According to ML-r2SCAN, Al2MgSi3O10 in P4/n, tetragonal has an estimated direct band gap with SOC of 5.64 eV. According to ML-r2SCAN+rVV10, CaRaF4 in P4/nmm, tetragonal has an estimated direct band gap with SOC of 6.77 eV.